# Output of a DFT surrogate for possibly hypothetical materials

[ML-DD-RSH-CAM] Sm3SbO3 (space group C2/m, monoclinic), oxygen-on-antimony antisite (OSb) (remark: further charges may be stable; 4f levels left out): (0/+) level relative to the valence band maximum = 0.35 eV
[ML-r2SCAN] ScSn3 (space group Pm-3m): plasma frequency = 7.11 eV
[ML-HSE06] Li8TcO6 (space group R-3, rhombohedral), lithium-on-technetium antisite (LiTc) (remark: further charges may be stable): (0/+) level relative to the valence band maximum = 0.81 eV
[ML-r²SCAN with HSE06 band edges] Au3In on H-terminated diamond(111) (remark: this method failed a lab check): Schottky barrier Φ_n = 4.84 eV